Crystal	Symmetry	Method	Remark	Estimated lowest direct bandgap [eV]
Be2In4GeSiN8	P1	ML-DFT (r2SCAN)	-	1.82
NaLi3O2	No. 206	ML-hybrid DFT (HSE06)	-	5.55
HgGe(NbO4)2	No. 12	ML-hybrid DFT (HSE06)	-	4.24
Li5Pr4Si4O16F	No. 82	ML-DFT (r2SCAN)	4f levels left out	5.71